GaZn$_{2}$CuTe$_{4}$ [P222$_{1}$]; ML-r²SCAN; static dielectric constant: 11.7
CuAl$_{6}$(PO$_{4}$)$_{4}$(OH)$_{8}$·4H$_{2}$O [P-1]; ML-r²SCAN+U; formation energy: -2.16 eV per atom